Rough figures, taken from calculations and perturbed at random.

The lowest total energy found for defects 4.86 Å apart minus that of the nearest pair in the -2 charge state that approximate r²SCAN assigns to the Al_Zn–V_In pair in InGaZnO4 (P2/m, #10, chemically ordered alloy) (remark: Al_Zn–v_In can rearrange into a lower defect) is -0.04 eV.
Checked the approximate r²SCAN lowest total energy found for defects 3.96 Å apart minus that of the nearest pair in the +2 charge state for the F_O–F_O pair in rutile TiO2 (remark: sensitive to the host's soft mode) and got about 0.4 eV.
Modelling the Li_Zn–S_O pair in ZnO with approximate r²SCAN, one finds that the lowest total energy found for defects 3.23 Å apart minus that of the nearest pair in the -1 charge state is about -0.10 eV.
With exchange and correlation described by approximate r²SCAN, the lowest total energy found for defects 4.77 Å apart minus that of the nearest pair in the 0 charge state for the Al_Hf–F_O pair in monoclinic HfO2 (P21/c, #14) is 0.36 eV.
For N on O's site next to Si on In's site in bixbyite In2O3 (Ia-3), we find the approximate r²SCAN lowest total energy found for defects 4.98 Å apart minus that of the nearest pair in the 0 charge state to be about 0.41 eV.
This section concerns the Hf_Zr–V_O pair in monoclinic ZrO2 (P21/c, #14), whose lowest total energy found for defects 5.02 Å apart minus that of the nearest pair in the +2 charge state in approximate r²SCAN is about -0.17 eV.
The value we adopt for the approximate r²SCAN lowest total energy found for defects 4.91 Å apart minus that of the nearest pair in the +1 charge state of F on O's site next to Ti on Zr's site in monoclinic ZrO2 (P21/c) is about 0.02 eV.
The short answer is that the approximate r²SCAN lowest total energy found for defects 3.93 Å apart minus that of the nearest pair in the -2 charge state for a vacancy of Ge next to a vacancy of O in rutile GeO2 (P42/mnm) (remark: v_Ge–v_O can rearrange into a lower defect) is 2.47 eV.
In the case of O on N's site next to Sc on Ga's site in wurtzite GaN (P63mc), the lowest total energy found for defects 3.73 Å apart minus that of the nearest pair in the +1 charge state from approximate r²SCAN is 0.39 eV.
What does approximate r²SCAN give for the lowest total energy found for defects 4.02 Å apart minus that of the nearest pair in the -1 charge state of the C_O–Nb_Hf pair in m-HfO2? 1.16 eV.
Q: What is the approximate r²SCAN lowest total energy found for defects 3.52 Å apart minus that of the nearest pair in the -1 charge state for the F_O–Sr_Hf pair in o-HfO2 (Pca21, #29)? A: 0.56 eV.
When N on O's site next to a vacancy of Sc in cubic Sc2O3 (Ia-3) is treated with approximate r²SCAN, the lowest total energy found for defects 3.87 Å apart minus that of the nearest pair in the -4 charge state is -0.72 eV.
According to approximate r²SCAN, the lowest total energy found for defects 3.69 Å apart minus that of the nearest pair in the +2 charge state for F on O's site next to F on O's site in theta-Al2O3 (C2/m) equals about -0.06 eV.
The approximate r²SCAN lowest total energy found for defects 5.87 Å apart minus that of the nearest pair in the -2 charge state for the Sn_In–V_In pair in CuAu-I ordered In0.5Ga0.5As (P-4m2, #115, chemically ordered alloy) (remark: Sn_In–v_In can rearrange into a lower defect) is 0.4 eV.
Entry for the Al_Y–F_O pair in cubic Y2O3 (Ia-3, #206): approximate r²SCAN lowest total energy found for defects 4.51 Å apart minus that of the nearest pair in the +1 charge state = about 0.59 eV.
For the Cl_O–Hf_Ga pair in beta-Ga2O3 (C2/m, #12), we find the approximate r²SCAN lowest total energy found for defects 3.53 Å apart minus that of the nearest pair in the +2 charge state to be -0.6 eV.
